Estimates for ideal, clean interfaces

## CuAl(001)/PtP$_2$(100)
ML-predicted r2SCAN+rVV10 results
remark: this method failed a lab check: work of separation
ideal work of separation (W$_{sep}$): 2.46 J m⁻²

## La$_3$TaO$_7$(001)/HgF$_2$(110)
ML-predicted r2SCAN+rVV10 results
ideal work of separation (W$_{sep}$): 2.15 J m⁻²

## CdF$_2$(111)/Mg$_4$Nb$_2$O$_9$(0001)
ML-predicted r2SCAN+rVV10 results
ideal work of separation (W$_{sep}$): 0.98 J m⁻²

## MoSe$_2$(0001)/BaPdS$_2$(010)
ML-predicted r2SCAN+rVV10 results
ideal work of separation (W$_{sep}$): 0.43 J m⁻²

## Pm-3m ZrRu(110) on I41/amd YSi2(103)
ML-predicted r2SCAN+rVV10 results
ideal work of separation (W$_{sep}$): 3.08 J m⁻²

## NdZn(100)/Nb$_4$N$_5$(100)
ML-predicted r2SCAN+rVV10 results
ideal work of separation (W$_{sep}$): 2.88 J m⁻²

## Ir$_3$Si(110)/TiP$_2$S$_6$(100)
ML-predicted r2SCAN+rVV10 results
remark: this method failed a lab check: work of separation
ideal work of separation (W$_{sep}$): 1.93 J m⁻²

## Pd(110)/AlB2-type YSi$_2$(11$\bar{2}$0)
ML-predicted r2SCAN+rVV10 results
ideal work of separation (W$_{sep}$): 3.86 J m⁻²

## β-W(100)/CaCN$_2$(01$\bar{1}$2)
ML-predicted r2SCAN+rVV10 results
remark: this method failed a lab check: work of separation
ideal work of separation (W$_{sep}$): 1.43 J m⁻²

## Im-3m Cs(100) on Pm-3n Nb3Sn(100)
ML-predicted r2SCAN+rVV10 results
ideal work of separation (W$_{sep}$): 0.84 J m⁻²

## TbAs(100)/LuPd(100)
ML-predicted r2SCAN+rVV10 results
ideal work of separation (W$_{sep}$): 2.05 J m⁻²

## K(110) on LiTaO3(10−10) (lithium niobate structure)
ML-predicted r2SCAN+rVV10 results
remark: this method failed a lab check: a work of adhesion's change between two substrates
separation work: 0.81 J m⁻²